| formula | symmetry | system | method | remark | acceptor ionization energy (0/-) [eV] |
|---|---|---|---|---|---|
| monoclinic yttrium cobalt selenide (Y₂Co₂Se₅) | No. 11 | N_Se center | ML-r²SCAN+rVV10 with HSE06 band edges | further charges may be stable | 0.21 |
| orthorhombic calcium platinum oxide (Ca₂PtO₄) | No. 55 | V_O center | ML-r²SCAN with HSE06 band edges | further charges may be stable | 1.77 |
| monoclinic strontium thallium oxide (SrTl₂O₄) | No. 14 | Pb_Tl center | ML-DFT-HSE06 | further charges may be stable | 1.65 |
| monoclinic potassium copper telluride (KCu₃Te₂) | No. 12 | Hᵢ center | ML-DFT-HSE06 | further charges may be stable | 0.29 |
| trigonal AlSi₄P | No. 156 | Pᵢ center | ML-DFT-HSE06 | further charges may be stable | 0.84 |
| Hf7ZrO16 | P1 | Al on Zr's site | ML-r²SCAN with HSE06 band edges | further charges may be stable | 1.13 |
| rhombohedral aluminum sulfide (Al₂S₃) | No. 167 | Mg_Al center | ML-DD-RSH-CAM | further charges may be stable | 0.31 |
| orthorhombic thulium silver selenide (TmAgSe₂) | No. 19 | Eu_Tm center | ML-r²SCAN with HSE06 band edges | further charges may be stable; 4f levels left out | 0.65 |
| orthorhombic zinc tin oxide (ZnSn₂O₅) | No. 63 | Al_Sn center | ML-DFT-HSE06 | further charges may be stable | 0.82 |
| trigonal magnesium scandium nitride (Mg₃ScN₃) | No. 162 | Nᵢ center | ML-r²SCAN with HSE06 band edges | further charges may be stable | 1.50 |
| AgAsS | Pca21 | Cl on S's site | ML-DFT-HSE06 | further charges may be stable | 0.51 |
| orthorhombic cesium oxide (Cs₂O₂) | No. 71 | Sc_O center | ML-DFT-HSE06 | further charges may be stable | 2.76 |
| cubic Si₃N₄ | No. 227 | V_N center | ML-DFT-HSE06 | further charges may be stable | 4.47 |
| rhombohedral cadmium zinc telluride (CdZnTe₂) | No. 160 | N_Te center | ML-r²SCAN+rVV10 with HSE06 band edges | further charges may be stable | 0.06 |
| tetragonal MgGa₂SiN₄ | No. 121 | Li_Mg center | ML-DD-RSH-CAM | further charges may be stable | 1.47 |
| Mg2ZnO3 | P-3m1 | N on O's site | ML-DFT-HSE06 | further charges may be stable | 1.81 |